# Values estimated by a neural network

ML-r2SCAN+rVV10 and r2SCAN run on vanadium cobalt arsenide V4Co5As5 (I-4, No. 82) finished: max. thickness-shear k² = 2.6 %